Output of a DFT surrogate for materials that may not exist (not first-principles results):

According to ML-r2SCAN, YLiW2O8 (space group P-1, triclinic) has a predicted lowest direct bandgap of 4.04 eV. According to ML-r2SCAN, SrSn(AsO4)2 (space group P-3, trigonal) has a predicted lowest direct bandgap of 3.72 eV. At the ML-HSE06 level, Hf3O4NF (space group P212121, orthorhombic) shows a predicted lowest direct bandgap of 4.87 eV. According to ML-HSE06, NaGdW2O8 (space group C2/c, monoclinic) has a predicted lowest direct bandgap of 5.28 eV. At the ML-GW (G0W0@r2SCAN) level, IrMo2O8 (space group C2/c, monoclinic) shows a predicted lowest direct bandgap of 1.19 eV. At the ML-HSE06 level, Ti2O2(PO4) (space group C2/m, monoclinic) shows a predicted lowest direct bandgap of 1.95 eV. At the ML-HSE06 level, BaSrCaMgSi2O8 (space group P3m1, trigonal) shows a predicted lowest direct bandgap of 6.74 eV. According to ML-HSE06, BeAl2SiN4 (space group I-4, tetragonal) has a predicted lowest direct bandgap of 4.80 eV.